At the ML model of a dielectric-dependent hybrid+SOC level, β-Al0.5In0.5GaO3/β-Al0.25In0.5Ga1.25O3 on β-Al0.5Ga1.5O3(001) (remark: this method failed a lab check) shows a conduction band discontinuity ΔE_c (positive if higher in β-Al0.25In0.5Ga1.25O3) of -0.15 eV. According to ML-r2SCAN+rVV10 with HSE06 band edges, 1L HfSe2 on a Zn(0001) electrode (remark: this method failed a lab check) has an E_c − E_F at the interface of 0.22 eV.